Surrogate-model predictions

estimated r²SCAN+rVV10 gives an orthorhombic NdBO3(100)/cubic BeSe(100) junction an interfacial work of separation of 1.19 J/m2.
estimated r²SCAN+rVV10 gives an orthorhombic MoP2(021)/hexagonal SrCuAs(0001) junction (remark: this method failed a lab check: work of separation) an interfacial work of separation of 1.22 J/m2.
estimated r²SCAN+rVV10 gives a β-Ta2N(0001)/face-centered cubic Rh(111) junction an interfacial work of separation of 6.39 J/m2.
estimated r²SCAN+rVV10 gives a cubic RuAl(100)/SiO2(101) [I-42d] junction (remark: this method failed a lab check: work of separation) an interfacial work of separation of 2.53 J/m2.
estimated r²SCAN+rVV10 gives a cubic Fe4N(111)/pyrite-type PdSb2(111) junction an interfacial work of separation of 2.8 J/m2.
estimated r²SCAN+rVV10 gives a hexagonal HfB2(0001)/rhombohedral Bi(0001) junction an interfacial work of separation of 1.78 J/m2.
estimated r²SCAN+rVV10 gives an orthorhombic BaCl2(100)/tetragonal Ba2SnO4(001) junction an interfacial work of separation of 0.27 J/m2.
estimated r²SCAN+rVV10 gives an orthorhombic BaPd(010)/cubic ZnSe2(100) junction (remark: this method failed a lab check: work of separation) an interfacial work of separation of 2.94 J/m2.
estimated r²SCAN+rVV10 gives a cubic ZnAl2O4(100)/tetragonal ThOS(001) junction an interfacial work of separation of 2.15 J/m2.
estimated r²SCAN+rVV10 predicts that Fm-3m Pb(100) on Fm-3m DyH2(110) has an interfacial work of separation of 0.97 J/m2.
estimated r²SCAN+rVV10 predicts that an orthorhombic TiGe2(001)/cubic Mg2Si(110) junction (remark: this method failed a lab check: work of separation) has an interfacial work of separation of 1.8 J/m2.
estimated r²SCAN+rVV10 gives NiAl(110) on MoO2(100) (tugarinovite structure) (remark: this method has passed no lab check, and failed one on pairs that react) an interfacial work of separation of 1.81 J/m2.
estimated r²SCAN+rVV10 predicts that an InSe(0001) [P-6m2]/tetragonal Bi2O2Se(112) junction has an interfacial work of separation of 0.31 J/m2.
estimated r²SCAN+rVV10 gives an orthorhombic Cr3C2(100)/cubic Fe(110) junction an interfacial work of separation of 5 J/m2.
estimated r²SCAN+rVV10 predicts that V(110)/TaN(11−20) (ε-TaN structure) (remark: this method has passed no lab check, and failed one on pairs that react) has an interfacial work of separation of 4.7 J/m2.
estimated r²SCAN+rVV10 predicts that an A15 Cr3Si(110)/tetragonal Nb5Ge3(110) junction has an interfacial work of separation of 5.28 J/m2.